To the reader: each result here is what a machine-learned model estimates the named functional would give, not a calculation or measurement. Some random noise has been added.

Within ML-estimated r2SCAN, the bulk-to-interface segregation energy for P substituting for Si at the interface of SiGe(001) with an overlayer of amorphous ScTaO4 (remark: an idealized interface; a learned potential made the glass) comes to about -0.83 eV.
For Au at an interstitial site added to the vacancy-centred Bi4V cluster in silicon, the trap binding energy (last interstitial only, all species neutral, positive if trapped) expected from ML-estimated HSE06 is 0.7 eV.
Based on ML-estimated r2SCAN, the relaxed work of adhesion for a film of Ir(111) on OsB2(110) (ruthenium diboride structure) with B at 6.0 atoms per nm² at the interface (remark: not checked against measurements) is estimated at 2.9 J/m².
The ML-estimated r2SCAN number for the relaxed separation work (lower of the values for leaving the impurity on the film or on the substrate) of Al(001) deposited over Mg at a coverage of 0.90 ML on rock salt-type MgO(001) (remark: not checked against measurements) is about 0.2 J/m2.
For the V_O defect in HfO2 (P21/c) after capturing the B_i defect, the ML-estimated HSE06 association energy (energy released on pairing, with all species neutral) is 1.3 eV.
Result for Pb(111) on Ta-ended Ta2AlC(0001) (211 MAX structure) with 8.2e14 atoms/cm² of P between them (remark: not checked against measurements), ML-estimated r2SCAN level, work of separation (relaxed separated slabs minus the joined interface, per unit area, with the impurity on its preferred side): about 0.6 J/m².
Method: ML-estimated HSE06; property: pair binding energy (neutral charge states, negative if unbound); structure: C occupying one In site as a nearest neighbour of S on the O sublattice in In2O3; value: about 0.0 eV.
Q: What is the ML-estimated r2SCAN+rVV10 separation energy per unit area (after relaxation, impurity kept on the side that minimizes the energy) for WSi-ended W5Si3-type W5Si3(110) covered first with Cr at 0.17 monolayer coverage and then with NiAl(110) (remark: this method has passed no lab check, and failed one on pairs that react)? A: 3.4 J/m².
If ML-estimated HSE06 is used for W at an interstitial site attached to a cluster of four As substituted next to a vacancy in Si (Fd-3m) (remark: all defects neutral), the resulting stepwise interstitial binding energy is about 1.3 eV.
Here the relaxed work of separation for Mo(110)/bixbyite-type Y2O3(110) with 7.6 B atoms per square nanometre between film and substrate (remark: this method failed a lab check: a work of adhesion's change between two substrates) is given by ML-estimated r2SCAN+rVV10 as 2.6 J/m2.
If ML-estimated r2SCAN is used for Ag at an interstitial site at an interface site in the BaSi6/Si(001) stack (remark: an idealized interface), the resulting energy of segregation (dopant at the optimal interface site minus dopant in the semiconductor) is -2.8 eV.
The short answer is that the ML-estimated HSE06 interstitial trapping energy for the Se2V complex in germanium with the Li_i defect attached (remark: all defects neutral) is about 1.66 eV.
The short answer is that the ML-estimated r2SCAN+rVV10 relaxed work of adhesion for the Cr(110)/Sn-ended Zr2SnC(0001) (211 MAX structure) boundary decorated with 4.1 atoms of Cl per square nanometre (remark: this method has passed no lab check, and failed one on pairs that react) is 0.8 J/m2.
Evaluating the work of separation (relaxed separated slabs minus the joined interface, per unit area, with the impurity on its preferred side) for the interface between Ta(110) and Ti2N(111) (anti-rutile structure) containing 7.8 Cr atoms per square nanometre (remark: this method has passed no lab check, and failed one on pairs that react) with ML-estimated r2SCAN+rVV10 gives about 3.25 J/m².
